Machine-learning estimates, not calculations

compound  functional  remark  W_sep [J/m²]
hexagonal Lu(10-10)/trigonal CaZn2P2(0001)  ML-estimated r2SCAN+rVV10  this method failed a lab check: work of separation  2.35
MgAl2O4(001) covered by W(110)  ML-estimated r2SCAN+rVV10  this method failed a lab check: a work of adhesion's change between two substrates  1.15